Surrogate-model predictions

zincblende GaAs, Li-Al pair (Li_i–Al_Ga) by surrogate hybrid DFT (HSE06) -> binding energy (positive if they attract) (between neutral defects) -0.06 eV
corundum (Al2O3), vacancy-P pair (V_O–P_O) by surrogate hybrid DFT (HSE06) -> binding energy (positive if they attract) (P_O(+1) + v_O(+2) → P_O–v_O(+3)) 0.6 eV
monoclinic HfO2, Sr-Al pair (Sr_Hf–Al_Hf) by estimated hybrid DFT (HSE06) -> binding energy (positive if they attract) (Fermi level at mid-gap) 0.22 eV
beta-Ga2O3, O-Mo pair (O_i–Mo_Ga) by ML-predicted hybrid DFT (HSE06) -> binding energy (positive if they attract) (Fermi level at the host's own trapped hole's level) -1.15 eV
bixbyite In2O3, S-S pair (S_O–S_O) by ML-estimated hybrid DFT (HSE06) -> binding energy (positive if they attract) (S_O(+2) + S_O(+2) → S_O–S_O(+4)) -0.2 eV
fluorite CaF2, vacancy-O pair (V_Ca–O_F) by ML-hybrid DFT (HSE06) -> binding energy (positive if they attract) (O_F(+1) + v_Ca(-1) → O_F–v_Ca(0)) 2.59 eV
hexagonal La2O3, Ga-B pair (Ga_La–B_La) by ML-hybrid DFT (HSE06) -> binding energy (positive if they attract) (B_La(+1) + Ga_La(0) → B_La–Ga_La(+1)) 0.46 eV
cubic diamond (C), Na-K pair (Na_i–K_C) by ML-estimated hybrid DFT (HSE06) -> binding energy (positive if they attract) (K_C(-1) + Na_i(+1) → K_C–Na_i(0)) 3.3 eV
BN [F-43m], Sc on B's site next to interstitial Co by ML-predicted hybrid DFT (HSE06) -> binding energy (positive if they attract) (Sc_B(0) + Co_i(+1) → Sc_B–Co_i(+1)) 0.42 eV
beta-Si3N4, Zr-As pair (Zr_Si–As_N) by ML-predicted hybrid DFT (HSE06) -> binding energy (positive if they attract) (Fermi level at the conduction band's bottom) 0.52 eV
ZrSiO4 [I41/amd], K on Zr's site next to interstitial Mn by surrogate hybrid DFT (HSE06) -> binding energy (positive if they attract) (K_Zr(-1) + Mn_i(+2) → K_Zr–Mn_i(+1)) 3.25 eV
alpha-quartz SiO2 [P3221], P on Si's site next to interstitial H by surrogate hybrid DFT (HSE06) -> binding energy (positive if they attract) (P_Si(+1) + H_i(+1) → P_Si–H_i(+2)) -1.18 eV
MgO [Fm-3m], vacancy of Mg next to interstitial Fe by ML-predicted hybrid DFT (HSE06) -> binding energy (positive if they attract) (v_Mg(-2) + Fe_i(0) → v_Mg–Fe_i(-2)) 0.79 eV
zincblende SiGe [F-43m], C-Be pair (C_i–Be_i), compositionally ordered alloy by ML-predicted hybrid DFT (HSE06) -> binding energy (positive if they attract) (Be_i(0) + C_i(0) → Be_i–C_i(0)) 1.83 eV
Si2N2O [Cmc2_1], Y-C pair (Y_Si–C_O) by surrogate hybrid DFT (HSE06) -> binding energy (positive if they attract) (C_O(+1) + Y_Si(+1) → C_O–Y_Si(+2)) 2.4 eV
diamond cubic Si [Fd-3m], F-Cu pair (F_i–Cu_i) by ML-predicted hybrid DFT (HSE06) -> binding energy (positive if they attract) (between neutral defects) 1.43 eV
CuAu-type GaInAs2, vacancy-I pair (V_In–I_As), compositionally ordered alloy by ML-predicted hybrid DFT (HSE06) -> binding energy (positive if they attract) (I_As(+2) + v_In(-2) → I_As–v_In(0)) 1.8 eV
Cu2O [Pn-3m], Fe-Cl pair (Fe_Cu–Cl_O) by estimated hybrid DFT (HSE06) -> binding energy (positive if they attract) (Cl_O(+1) + Fe_Cu(0) → Cl_O–Fe_Cu(+1)) 0.27 eV
wurtzite AlN [P6_3mc], Si-Cl pair (Si_Al–Cl_N) by estimated hybrid DFT (HSE06) -> binding energy (positive if they attract) (Cl_N(+2) + Si_Al(+1) → Cl_N–Si_Al(+3)) -1.43 eV
hexagonal GeO2, Mg-F pair (Mg_Ge–F_O) by ML-predicted hybrid DFT (HSE06) -> binding energy (positive if they attract) (Fermi level at the host's own trapped hole's level) 0.45 eV
wurtzite GaN [P63mc], F on N's site next to interstitial N by ML-hybrid DFT (HSE06) -> binding energy (positive if they attract) (Fermi level at mid-gap) 1.64 eV
monoclinic ZrO2, Cl-Ba pair (Cl_O–Ba_Zr) by estimated hybrid DFT (HSE06) -> binding energy (positive if they attract) (Ba_Zr(+1) + Cl_O(+3) → Ba_Zr–Cl_O(+4)) 0.77 eV
GaSb-I, In-C pair (In_Ga–C_Ga) by surrogate hybrid DFT (HSE06) -> binding energy (positive if they attract) (between neutral defects) 0.17 eV
sphalerite-type CdTe, Be-N pair (Be_i–N_Te) by ML-hybrid DFT (HSE06) -> binding energy (positive if they attract) (between neutral defects) 2.89 eV